Machine-learning estimates, not calculations

According to estimated r2SCAN, Si-site K with an adjacent Si vacancy in the -3 charge state in SiC (P63mc) (4H) has a migration barrier of 3.62 eV.
At the ML-estimated HSE06 level, the Mn_Hf substitutional defect as a nearest neighbour of an interstitial Cr atom in monoclinic HfO2 (P21/c) (remark: shallow levels aren't counted) shows a +2/+1 thermodynamic level (from VBM) of 1.9 eV.